Machine-learning estimates, not calculations

hafnia (HfO2) in Pca21, F–Sc complex (F(i)–Sc(Hf))
functional: ML-predicted DFT-HSE06
binding energy of the complex (positive if bound) for Fermi energy at the conduction band edge: 0.03 eV

2H-molybdenum disulphide, N–Fe complex (N(S)–Fe(Mo))
functional: estimated DFT-HSE06
binding energy of the complex (positive if bound) for neutral defects: 0.08 eV

hexagonal gallium nitride, Li–Cl complex (Li(i)–Cl(N))
functional: ML-predicted DFT-HSE06
binding energy of the complex (positive if bound) for Cl(N)^•• + Li(i)^• → (Cl(N)–Li(i))^•••: -0.85 eV

zinc telluride (ZnTe) in F-43m, Na–Si complex (Na(i)–Si(Zn))
functional: estimated DFT-HSE06
binding energy of the complex (positive if bound) for Si(Zn)^•• + Na(i)^• → (Si(Zn)–Na(i))^•••: -0.64 eV

zinc-blende GaAs in F-43m, Li on Ga's site next to Sn on Ga's site
functional: estimated DFT-HSE06
binding energy of the complex (positive if bound) for neutral defects: 1.64 eV

alpha-quartz SiO2 in P3221, Ge on Si's site next to O on Si's site
functional: ML-predicted DFT-HSE06
binding energy of the complex (positive if bound) for Ge(Si)^× + O(Si)^•• → (Ge(Si)–O(Si))^••: 0.15 eV

beta-silicon nitride, Sn–Nb complex (Sn(Si)–Nb(Si))
functional: surrogate DFT-HSE06
binding energy of the complex (positive if bound) for Nb(Si)^× + Sn(Si)^× → (Nb(Si)–Sn(Si))^×: 0.13 eV

wurtzite beryllium oxide in P63mc, C–F complex (C(i)–F(O))
functional: ML-estimated DFT-HSE06
binding energy of the complex (positive if bound) for Fermi energy at the conduction band edge: 0.26 eV

cubic diamond (carbon), Te–As complex (Te(C)–As(C))
functional: surrogate DFT-HSE06
binding energy of the complex (positive if bound) for Fermi energy at the valence band edge: -3.84 eV

alpha-Al2O3 in R-3c, N on O's site next to Si on O's site
functional: surrogate DFT-HSE06
binding energy of the complex (positive if bound) for N(O)′ + Si(O)^•• → (N(O)–Si(O))^•: 3.05 eV

4H-silicon carbide, Cl–Cr complex (Cl(i)–Cr(Si))
functional: ML-DFT-HSE06
binding energy of the complex (positive if bound) for Cr(Si)′ + Cl(i)′ → (Cr(Si)–Cl(i))′′: 0.63 eV

monoclinic zirconium dioxide, H–S complex (H(i)–S(O))
functional: ML-estimated DFT-HSE06
binding energy of the complex (positive if bound) for S(O)^× + H(i)^• → (S(O)–H(i))^•: 0.31 eV

rhombohedral LAO in R-3c, vacancy–Mo complex (V(La)–Mo(Al))
functional: ML-estimated DFT-HSE06
binding energy of the complex (positive if bound) for Mo(Al)^× + V(La)′′′ → (Mo(Al)–V(La))′′′: 0.22 eV

c-boron arsenide, P–Be complex (P(As)–Be(B))
functional: estimated DFT-HSE06
binding energy of the complex (positive if bound) for neutral defects: 0.25 eV

wurtzite AlN in P63mc, La on Al's site next to O on N's site
functional: ML-estimated DFT-HSE06
binding energy of the complex (positive if bound) for neutral defects: 1.12 eV

zinc-blende CdTe in F-43m, P on Cd's site next to Sn on Cd's site
functional: estimated DFT-HSE06
binding energy of the complex (positive if bound) for P(Cd)′ + Sn(Cd)^× → (P(Cd)–Sn(Cd))′: 0.31 eV

zinc-blende SiGe, S–C complex (S(Si)–C(Si)), compositionally ordered alloy
functional: ML-DFT-HSE06
binding energy of the complex (positive if bound) for Fermi energy at the conduction band edge: 0.24 eV

zinc-blende gallium phosphide in F-43m, vacancy–Ca complex (V(P)–Ca(Ga))
functional: estimated DFT-HSE06
binding energy of the complex (positive if bound) for neutral defects: 2.67 eV

ceria (cerium dioxide) in Fm-3m, P–Al complex (P(Ce)–Al(Ce))
functional: surrogate DFT-HSE06
binding energy of the complex (positive if bound) for Al(Ce)′ + P(Ce)^• → (Al(Ce)–P(Ce))^×: 0.69 eV

diamond cubic silicon, Pd–Cd complex (Pd(Si)–Cd(Si))
functional: ML-predicted DFT-HSE06
binding energy of the complex (positive if bound) for Cd(Si)^× + Pd(Si)^× → (Cd(Si)–Pd(Si))^×: 1.76 eV

sinoite (disilicon dinitride oxide), K–S complex (K(i)–S(O))
functional: ML-DFT-HSE06
binding energy of the complex (positive if bound) for S(O)^× + K(i)^• → (S(O)–K(i))^•: 0.25 eV

tetragonal STO, vacancy–Ta complex (V(Sr)–Ta(Sr))
functional: ML-estimated DFT-HSE06
binding energy of the complex (positive if bound) for Fermi energy at mid-gap: 0.39 eV

cubic Sc2O3 in Ia-3, Mo on Sc's site next to interstitial Fe
functional: ML-estimated DFT-HSE06
binding energy of the complex (positive if bound) for Mo(Sc)^× + Fe(i)^× → (Mo(Sc)–Fe(i))^×: 0.72 eV

B4 zinc oxide, Si–Cd complex (Si(O)–Cd(Zn))
functional: surrogate DFT-HSE06
binding energy of the complex (positive if bound) for neutral defects: 0.21 eV